Machine-learning estimates, not calculations

Compound & Space group & Case & Functional & Remark & Result \\
\hline
hexagonal BN & - & Mo_B-Cd_B associate & ML-estimated DFT-HSE06 & - & binding energy for Cd_B⁰ + Mo_B⁺ → (Cd_B–Mo_B)⁺ (positive means attraction) 1.75 eV \\
cubic diamond (C) & - & Fe_i-Al_C associate & ML-estimated DFT-HSE06 & shallow levels aren't counted & charge-state transition level (0/+) referenced to the VBM 2.08 eV \\
wurtzite GaN & P63mc & N on Ga's site next to Y on Ga's site & ML-DFT-HSE06 & shallow levels aren't counted & charge-state transition level (−/0) referenced to the VBM 2.58 eV \\
Si2N2O & Cmc21 & Sn on Si's site next to interstitial Cr & ML-estimated DFT-HSE06 & shallow levels aren't counted & charge-state transition level (2−/−) under the CBM 1.09 eV \\
cubic GaAs & - & Sr_Ga-P_Ga associate & surrogate DFT-HSE06 & - & binding energy for P_Ga⁰ + Sr_Ga⁻ → (P_Ga–Sr_Ga)⁻ (positive means attraction) 0.44 eV \\
diamond-cubic Ge & Fd-3m & Pd on Ge's site next to interstitial Cr & ML-predicted DFT-HSE06 & - & binding energy for Pd_Ge²⁻ + Cr_i⁺ → (Pd_Ge–Cr_i)⁻ (positive means attraction) 1.26 eV \\
InP & F-43m & interstitial Se diffusion, zinc-blende, q = 0 & ML-estimated DFT-r2SCAN & - & migration barrier 0.99 eV \\
corundum (Al2O3) & - & N_i-Cu_i associate & surrogate DFT-HSE06 & - & binding energy for Cu_i²⁺ + N_i²⁺ → (Cu_i–N_i)⁴⁺ (positive means attraction) -1.02 eV \\
baddeleyite-type HfO2 & - & Hf_i-B_Hf associate & surrogate DFT-HSE06 & shallow levels aren't counted & charge-state transition level (2−/−) referenced to the VBM 5.32 eV \\
2H-MoS2 & P63/mmc & Be on Mo's site next to Mg on Mo's site & ML-predicted DFT-HSE06 & - & binding energy for Be_Mo²⁻ + Mg_Mo⁻ → (Be_Mo–Mg_Mo)³⁻ (positive means attraction) 0.36 eV \\
cubic Sc2O3 & - & Ti_Sc-Si_Sc associate & ML-DFT-HSE06 & - & binding energy for Si_Sc⁻ + Ti_Sc⁻ → (Si_Sc–Ti_Sc)²⁻ (positive means attraction) 0.13 eV \\
rutile SnO2 & P4_2/mnm & H_i-S_O associate & ML-predicted DFT-HSE06 & - & binding energy for neutral pair from neutral constituents (positive means attraction) 0.16 eV \\
Y2O3 & Ia-3 & interstitial Co diffusion, bixbyite, q = +2 & ML-predicted DFT-HSE06 & - & migration barrier 1.16 eV \\
zinc-blende AlAs & F-43m & Cl_i-Be_i associate & surrogate DFT-HSE06 & - & binding energy for Be_i²⁺ + Cl_i⁺ → (Be_i–Cl_i)³⁺ (positive means attraction) -0.36 eV \\
rutile TiO2 & P4_2/mnm & S_O-F_O associate & ML-predicted DFT-HSE06 & shallow levels aren't counted & charge-state transition level (+/3+) referenced to the VBM 1.5 eV \\
WSe2 & P6_3/mmc & interstitial P diffusion, bulk 2H, q = +1 & ML-estimated DFT-r2SCAN & - & migration barrier 1.13 eV \\
zinc-blende Si0.5Ge0.5 & - & P_Ge-Al_Si associate, ordered alloy phase & surrogate DFT-HSE06 & - & binding energy for Al_Si⁻ + P_Ge⁺ → (Al_Si–P_Ge)⁰ (positive means attraction) 0.73 eV \\
hexagonal La2O3 & P-3m1 & interstitial Be next to interstitial N & surrogate DFT-HSE06 & - & binding energy for Be_i²⁺ + N_i⁺ → (Be_i–N_i)³⁺ (positive means attraction) 0.1 eV \\
wurtzite AlN & P63mc & Fe on Al's site next to Si on Al's site & ML-estimated DFT-HSE06 & - & binding energy for p-type limit, EF = Ev (positive means attraction) -0.37 eV \\
NiSi & Pnma & migration of the Mo_Si–v_Si pair, orthorhombic & estimated DFT-r2SCAN & - & migration barrier 1.76 eV \\
bixbyite In2O3 & - & Cl_i-C_O associate & ML-estimated DFT-HSE06 & shallow levels aren't counted & charge-state transition level (+/3+) referenced to the VBM 2.27 eV \\
β-Ga2O3 & C2/m & Mo_Ga-F_O associate & ML-estimated DFT-HSE06 & - & binding energy for F_O⁺ + Mo_Ga³⁺ → (F_O–Mo_Ga)⁴⁺ (positive means attraction) -1.34 eV \\
TiC & Fm-3m & migration of the Cl_C–v_C pair, rock-salt & surrogate DFT-r2SCAN & - & migration barrier 3.78 eV \\
wurtzite ZnO & P6_3mc & Zn_O-Cl_O associate & estimated DFT-HSE06 & - & binding energy for p-type limit, EF = Ev (positive means attraction) -1.29 eV \\
beta-Si3N4 & P6_3/m & Hf_Si-Ca_Si associate & surrogate DFT-HSE06 & - & binding energy for Ca_Si⁰ + Hf_Si⁰ → (Ca_Si–Hf_Si)⁰ (positive means attraction) 0.58 eV \\
monoclinic ZrO2 & P2_1/c & Sn_Zr-K_Zr associate & ML-predicted DFT-HSE06 & - & binding energy for K_Zr⁻ + Sn_Zr⁰ → (K_Zr–Sn_Zr)⁻ (positive means attraction) 0.66 eV \\
HfSiO4 & I41/amd & N on O's site next to interstitial Ni & ML-DFT-HSE06 & - & binding energy for EF = Ev + Eg/2 (positive means attraction) 1.13 eV \\
4H-SiC & - & In_Si-B_C associate & estimated DFT-HSE06 & - & binding energy for B_C⁰ + In_Si⁰ → (B_C–In_Si)⁰ (positive means attraction) 1.39 eV \\
ceria (CeO2) & Fm-3m & Cu on Ce's site next to Ti on Ce's site & surrogate DFT-HSE06 & - & binding energy for Cu_Ce⁺ + Ti_Ce⁺ → (Cu_Ce–Ti_Ce)²⁺ (positive means attraction) 0.8 eV \\
InGaZnO4 & P2/m & Na_i-Sc_In associate, ordered alloy phase & ML-estimated DFT-HSE06 & - & binding energy for Sc_In⁰ + Na_i⁺ → (Sc_In–Na_i)⁺ (positive means attraction) 0.1 eV \\
cubic BAs & F-43m & Mg on B's site next to a vacancy of As & estimated DFT-HSE06 & - & binding energy for neutral pair from neutral constituents (positive means attraction) 3.13 eV \\
Si & Fd-3m & migration of the Sc_Si–v_Si pair, diamond-cubic, q = 0 & surrogate DFT-r2SCAN & - & migration barrier 2.06 eV \\